Calculated results with some random noise added

compound	symmetry	system	theory	remark	result
ordered Hf0.5Zr0.5O2	Pc	La_{Zr}-W_{Hf} complex, atomically ordered alloy	approximate HSE06 hybrid DFT	some electrons of La_Zr–W_Hf(-5) may be the host's own; La_Zr–W_Hf(-5) may not be converged; La_Zr–W_Hf(-7) may not be converged; some electrons of La_Zr–W_Hf(-7) may be the host's own; the host may rearrange around La_Zr–W_Hf(-7)	(-5/-7) CTL above the VBM 5.43 eV
4H-SiC	-	S_{C}-Va_{C} complex	approximate HSE06 hybrid DFT	-	(+3/+2) CTL above the VBM 0.4 eV
wurtzite ZnO	P63mc	Cu on Zn's site next to Si on Zn's site	approximate HSE06 hybrid DFT	-	(+2/+1) CTL above the VBM 2.13 eV
InGaZnO4	P2/m	N_{O}-F_{i} complex, atomically ordered alloy	approximate HSE06 hybrid DFT	N_O–F_i(0) can rearrange into a lower defect; the host may rearrange around N_O–F_i(0); N_O–F_i can rearrange into a lower defect	(0/-1) CTL above the VBM 1.82 eV
alpha-Al2O3	-	Cl_{O}-Ga_{Al} complex	approximate HSE06 hybrid DFT	-	(+1/-1) CTL above the VBM 6.23 eV
diamond cubic Si	Fd-3m	Al on Si's site next to Au on Si's site	approximate HSE06 hybrid DFT	-	(+1/0) CTL above the VBM 0.29 eV
alpha-quartz SiO2	P3221	B on Si's site next to Ga on Si's site	approximate HSE06 hybrid DFT	-	(-1/-2) CTL above the VBM 3.59 eV
rutile GeO2	P42/mnm	vacancy of Ge next to a vacancy of O	approximate HSE06 hybrid DFT	v_Ge–v_O(+2) can rearrange into a lower defect; the host may rearrange around v_Ge–v_O(+2); a lower state of v_Ge–v_O(+2) may be missing; the host may rearrange around v_Ge–v_O(+1); v_Ge–v_O can rearrange into a lower defect	(+2/+1) CTL above the VBM 0.73 eV